Approximate values: calculated results with some random noise added.

The ε(+1/0) − E<sub>v</sub> obtained with approximate PBE0 for a tungsten–vacancy defect pair (W<sub>Hf</sub>–Va<sub>Zr</sub>) in HfZrO<sub>4</sub> (Pc, No. 7, long-range-ordered alloy) (remark: the host may rearrange around W_Hf–v_Zr(+1); a level of W_Hf–v_Zr may be missing) is 1.9 eV.
The approximate DFT-r2SCAN functional places the lowest total energy found for defects 3.23 Å apart minus that of the nearest pair in the +2 charge state for a chlorine–gallium defect pair (Cl<sub>O</sub>–Ga<sub>Zn</sub>) in wurtzite ZnO (P6<sub>3</sub>mc, No. 186) at -0.4 eV.
Within the approximate DFT-r2SCAN approximation, the energy of the interstitial configuration in the interior of the Si<sub>0.25</sub>Ge<sub>0.75</sub> layer, measured from the primary interface site for O as an interstitial at the interface of Ge on Si0.25Ge0.75(001) (1.59×10¹⁴ per cm²) (remark: the alloy is an ordered stand-in) takes the value 0.00 eV.
At the approximate DFT-HSE06 level, the pairing energy (neutral pair from neutral constituents, isolated defects minus complex) for an indium–zinc defect pair (In<sub>Sn</sub>–Zn<sub>Sn</sub>) in rutile SnO<sub>2</sub> (remark: the host may rearrange around In_Sn–Zn_Sn(0)) is about 1.8 eV.
Density functional theory with approximate DFT-r2SCAN puts the segregation free energy at grain boundaries (ΔF<sub>seg</sub>) for indium in aluminum at 700 K at about -0.49 eV.
Entry for the Ba<sub>0.5</sub>Ca<sub>0.5</sub>Hf<sub>0.25</sub>Ti<sub>0.75</sub>O<sub>3</sub>/BaTiO<sub>3</sub> interface, coherently strained to (001)-oriented AgNbO<sub>3</sub>: approximate dielectric-dependent hybrid with spin–orbit coupling valence band offset (Ba<sub>0.5</sub>Ca<sub>0.5</sub>Hf<sub>0.25</sub>Ti<sub>0.75</sub>O<sub>3</sub> relative to BaTiO<sub>3</sub>) = -0.55 eV.
Note on cubic LaAlO<sub>3</sub>(110) on top of InGaN<sub>2</sub>(100) [wurtzite (11-20)]: valence band offset (LaAlO<sub>3</sub> relative to InGaN<sub>2</sub>) with approximate r2SCAN+rVV10 with HSE06 band edges is -1.91 eV.
